According to ML-r²SCAN with hybrid band edges, the amorphous Sn0.8Ho0.2O1.9/ML MoTe2 heterojunction (remark: a learned potential made the glass; this method failed a lab check; 4f levels left out) has a conduction-edge offset (insulator relative to the semiconductor) of -1.04 eV. At the ML-HSE level, Lu6Sn2GeTe3 (No. 12) shows an estimated E_g of 0.00 eV. At the ML-r²SCAN level, MgZr8CN3 (P-3m1) shows a ρ(300 K) of 78 micro-ohm cm. According to ML-r²SCAN+rVV10, RbTl3Br4 (No. 65) has an effective mass of electrons of 0.38 m₀. According to ML-HSE, KPSeO6 (P312) has an estimated E_g of 4.90 eV. At the ML-r²SCAN level, Ac2Ge2Pt (No. 194) shows a compression modulus of 75 GPa. At the ML-r²SCAN level, CaY2Si6Rh3 (No. 123) shows an estimated E_g of 0.00 eV. At the ML-r²SCAN+rVV10 level, S23Se33Si19Te25 glass (remark: a learned potential made the glass) shows a modulus of elasticity in tension of 13.7 GPa. According to ML-r²SCAN, NiMo on an amorphous SiO2 substrate (remark: a learned potential made the glass; this method failed a lab check) has an effective work function of 4.27 eV. According to ML-r²SCAN+U, Ni2Te3O8 (No. 15) has an effective mass of electrons of 3.3 m₀. According to ML-r²SCAN+rVV10, SrAgSn2S6 (No. 15) has an ω_p of 0.98 eV. At the ML-r²SCAN+rVV10 with HSE06 band edges level, TaRu (101) (P4/mmm) on CaO (100) (Fm-3m) (remark: this method failed a lab check) shows a barrier height Φ_Bn of 1.22 eV.